ML estimates for known or invented materials

interface between Al$_2$Ca$_2$O$_5$ and GaAs by ML-r²SCAN with hybrid band edges (remark: a learned potential made the glass; this method failed a lab check) -> ΔE$_c$ (Al$_2$Ca$_2$O$_5$ minus GaAs) 2.03 eV